Estimated by a model fitted to DFT

Within estimated HSE06, Ag on the C site next to interstitial N in 4H-SiC is found to have a binding energy evaluated at the conduction band's bottom of -0.33 eV.

The Ta_Ga-V_N complex in wurtzite GaN was studied in ML-predicted HSE06, where its binding energy (positive if they attract) (Fermi level at mid-gap) equals -0.78 eV.

The N_i defect adjacent to a single Mg atom replacing Ge in tetragonal GeO2 was studied in ML-HSE06 (remark: shallow levels aren't counted), where its transition level above valence band (-2/-3) equals 3.71 eV.

Within surrogate HSE06, the first-neighbour pair formed by a single W atom replacing Ge and Te substituting for Ge in diamond-cubic Ge is found to have a pair binding energy for a Fermi level at mid-gap of 0.51 eV.

Within ML-predicted HSE06, Cu in interstitial configuration in the 0 charge state in GaAs (zinc-blende) is found to have a migration barrier of 0.33 eV.

Within ML-HSE06, an interstitial K atom and Sn on the Si sublattice side by side in beta-Si3N4 is found to have a binding energy (positive if they attract) (Fermi level at the conduction band's bottom) of 0.23 eV.

Within ML-HSE06, Mn substituting C and migrating via a C vacancy with charge 0 in diamond is found to have a long-range migration barrier of 7.18 eV.

Within ML-estimated HSE06, substitutional Ti on the W sublattice beside Ta at a W site in bulk 2H-WSe2 is found to have a binding energy, neutral complex from neutral partners of 0.09 eV.

Within ML-predicted HSE06, a nearest-neighbor pair of selenium in place of one oxygen atom and an In_Ga substitution in β-Ga2O3 is found to have a binding energy of the +4 complex of -0.13 eV.

Within ML-estimated HSE06, an As_Si substitution paired with interstitial K in quartz (SiO2) [P3221] is found to have a fixed-charge binding energy for As_Si(-1) + K_i(+1) → As_Si–K_i(0) of 1.72 eV.

Within ML-HSE06, Fe_int [+1] in Y3Al5O12 [Ia-3d] (garnet) is found to have a kinetic barrier to long-range diffusion of 0.49 eV.

The 0 state of the Ti interstitial in CdTe [F-43m] (zinc-blende) was studied in ML-estimated HSE06, where its energy barrier for diffusion (excluding formation) equals 0.91 eV.

A complex of I replacing an O atom and S replacing an O atom in hexagonal La2O3 was studied in surrogate HSE06, where its energy released by the reaction I_O(+1) + S_O(+4) → I_O–S_O(+5) equals 0.5 eV.

The 1NN complex of interstitial Na with a single Mo vacancy in 2H-MoS2 [P63/mmc] was studied in estimated HSE06, where its binding energy (positive if they attract) (Fermi level at mid-gap) equals 1.19 eV.

The 1NN complex of P at a site normally held by O with an empty Hf lattice site in polar orthorhombic HfO2 was studied in ML-estimated HSE06 (remark: shallow levels aren't counted), where its thermodynamic charge transition level (+3/-1) from the valence band equals 2.71 eV.

Within ML-HSE06, the La_In-Cr_i pair in bixbyite In2O3 is found to have a defect-pair binding energy for La_In(0) + Cr_i(+1) → La_In–Cr_i(+1) of 0.18 eV.

Within ML-estimated HSE06, O atom at an interstitial site, q = -2 in GaP [F-43m] (zinc-blende) is found to have a long-range migration barrier of 1.76 eV.

Ge_i in the -2 charge state in bulk hexagonal BN was studied in ML-r2SCAN, where its migration energy equals 0.6 eV.

A complex of the H interstitial and the Si_i defect at nearest-neighbour separation in zinc-blende SiGe [F-43m] (an ordered alloy) was studied in ML-estimated HSE06 (remark: shallow levels aren't counted), where its thermodynamic +1/0 level above the valence band equals 0.9 eV.

Phosphorus migration by the interstitial mechanism in TiO2 [I41/amd] (anatase, charge -1) was studied in surrogate HSE06, where its migration enthalpy equals 1.5 eV.

Within ML-predicted r2SCAN, the As_Cu-V_Cu pair in fcc Cu is found to have a migration barrier of 0.87 eV.

One Na atom in an interstitial position directly beside substitutional Ta on the Si site in diamond cubic Si was studied in surrogate HSE06, where its neutral binding energy equals 0.31 eV.

Within ML-estimated r2SCAN, Cr_i, q = +1 in α-Al2O3 is found to have an activation energy for migration of 3.17 eV.

Substitutional strontium on the silicon sublattice beside gallium on the silicon site in orthorhombic Si2N2O was studied in estimated HSE06 (remark: shallow levels aren't counted), where its transition level above valence band (-2/-3) equals 3.51 eV.